Machine-learning estimates, not calculations

## silicon, Pd-on-Si substitution adjacent to the Pd-on-Si substitution
surrogate HSE06 results
neutral binding energy: 1.27 eV

## 4H-SiC, Se substituting for C paired with a V_Si vacancy
estimated HSE06 results
binding energy (positive if they attract) (between neutral defects): 6.27 eV